Machine-learning estimates, not calculations

crystal  space group  system  functional  remark  result
α-Al2O3  R-3c  interstitial Cu next to interstitial Mn  estimated HSE06  shallow levels aren't counted  (0/1-) CTL above the VBM 7.52 eV
sinoite (disilicon dinitride oxide)  -  vacancy–iron defect pair (V_O–Fe_i)  ML-predicted HSE06  shallow levels aren't counted  (0/1-) CTL above the VBM 5.03 eV
bixbyite yttria  -  vacancy–iron defect pair (V_O–Fe_i)  ML-predicted HSE06  shallow levels aren't counted  (4+/3+) CTL above the VBM 1.37 eV
monoclinic hafnia  -  fluorine–selenium defect pair (F_O–Se_O)  surrogate HSE06  shallow levels aren't counted  (3+/1+) CTL above the VBM 1.63 eV
ordered Hf0.5Zr0.5O2  No. 7  rhenium–tellurium defect pair (Re_Hf–Te_O), ordered alloy  surrogate HSE06  shallow levels aren't counted  (2+/1+) CTL above the VBM 2.7 eV
silicon  -  carbon–lithium defect pair (C_i–Li_i)  ML-estimated HSE06  shallow levels aren't counted  (1+/0) CTL above the VBM 0.52 eV
β-Ga2O3  C2/m  Mo on Ga's site next to Si on Ga's site  surrogate HSE06  shallow levels aren't counted  (3+/2+) CTL above the VBM 1.78 eV
β-silicon nitride  No. 176  potassium–potassium defect pair (K_Si–K_i)  estimated HSE06  shallow levels aren't counted  (1-/2-) CTL above the VBM 2.2 eV
germanium  -  selenium–chlorine defect pair (Se_Ge–Cl_i)  surrogate HSE06  shallow levels aren't counted  (2+/1+) CTL above the VBM 0.01 eV
h-boron nitride  No. 194  zirconium–sodium defect pair (Zr_B–Na_i)  surrogate HSE06  shallow levels aren't counted  (2+/1+) CTL above the VBM 2.41 eV
hexagonal lanthana  No. 164  iron–zirconium defect pair (Fe_La–Zr_La)  estimated HSE06  shallow levels aren't counted  (3+/2+) CTL above the VBM 0.28 eV
zinc oxide  -  potassium–manganese defect pair (K_i–Mn_i)  surrogate HSE06  shallow levels aren't counted  (4+/3+) CTL above the VBM 0.23 eV
aluminum nitride  -  gallium–chromium defect pair (Ga_Al–Cr_i)  ML-predicted HSE06  shallow levels aren't counted  (0/1-) CTL above the VBM 5.28 eV
tungstenite (tungsten disulfide)  No. 194  selenium–vacancy defect pair (Se_S–V_W)  surrogate HSE06  shallow levels aren't counted  (1-/2-) CTL above the VBM 0.8 eV
zinc-blende GaSb  F-43m  Nb on Ga's site next to O on Sb's site  estimated HSE06  shallow levels aren't counted  (0/1-) CTL above the VBM 0.39 eV
gallium nitride  -  beryllium–nitrogen defect pair (Be_i–N_i)  ML-estimated HSE06  shallow levels aren't counted  (2+/1+) CTL above the VBM 0.95 eV
4H-silicon carbide  No. 186  boron–antimony defect pair (B_C–Sb_C)  estimated HSE06  shallow levels aren't counted  (1+/0) CTL above the VBM 0.76 eV
diamond (carbon)  -  germanium–lithium defect pair (Ge_C–Li_i)  estimated HSE06  shallow levels aren't counted  (1+/0) CTL above the VBM 4.19 eV
zinc-blende ZnS  No. 216  antimony–strontium defect pair (Sb_Zn–Sr_Zn)  ML-predicted HSE06  shallow levels aren't counted  (0/1-) CTL above the VBM 2.56 eV
alpha-quartz silica  -  strontium–hydrogen defect pair (Sr_Si–H_i)  surrogate HSE06  shallow levels aren't counted  (2+/1+) CTL above the VBM 0.33 eV
CuAu-I ordered InGaAs2  P-4m2  Al on In's site next to Na on Ga's site, an ordered alloy  ML-predicted HSE06  shallow levels aren't counted  (1-/2-) CTL above the VBM 0.28 eV
CaF2  Fm-3m  Cd on Ca's site next to Ta on Ca's site  ML-predicted HSE06  shallow levels aren't counted  (0/1-) CTL above the VBM 7.88 eV
baddeleyite (zirconium dioxide)  -  selenium–zirconium defect pair (Se_O–Zr_O)  surrogate HSE06  shallow levels aren't counted  (8+/6+) CTL above the VBM 0.9 eV
rhombohedral LAO  No. 167  potassium–nitrogen defect pair (K_La–N_O)  ML-predicted HSE06  shallow levels aren't counted  (2+/1+) CTL above the VBM 0.9 eV
magnesium oxide  -  aluminum incorporated on the magnesium sublattice complexed with a vanadium interstitial  estimated HSE06  shallow levels aren't counted  (0/1-) CTL above the VBM 6.51 eV
wurtzite beryllium oxide  No. 186  fluorine–sulfur defect pair (F_O–S_O)  ML-estimated HSE06  shallow levels aren't counted  (3+/2+) CTL above the VBM 0.47 eV
antiferrodistortive STO  -  carbon–cadmium defect pair (C_O–Cd_Sr)  ML-predicted HSE06  shallow levels aren't counted  (0/1-) CTL above the VBM 2.76 eV
hafnium silicate  No. 141  titanium–sodium defect pair (Ti_Hf–Na_i)  estimated HSE06  shallow levels aren't counted  (1+/0) CTL above the VBM 3.21 eV
2H-tungsten diselenide  -  manganese–tellurium defect pair (Mn_W–Te_Se)  estimated HSE06  shallow levels aren't counted  (0/1-) CTL above the VBM 1.05 eV
indium phosphide  -  calcium–fluorine defect pair (Ca_In–F_P)  ML-predicted HSE06  shallow levels aren't counted  (1+/0) CTL above the VBM 1.19 eV
anatase (titanium dioxide)  -  copper–titanium defect pair (Cu_i–Ti_i)  estimated HSE06  shallow levels aren't counted  (3+/2+) CTL above the VBM 3.59 eV